Neural-network predictions for materials that may not exist:

Calculations on amorphous S82Sc9Y9 oxide with ML-r2SCAN (remark: a learned potential made the glass) yield a per-atom formation energy of -2.32 eV per atom.

Calculations on amorphous As₁₂Sb₂₅Te₆₃ with ML-r2SCAN+D3 (remark: a learned potential made the glass) yield a per-atom formation energy of 0.04 eV per atom.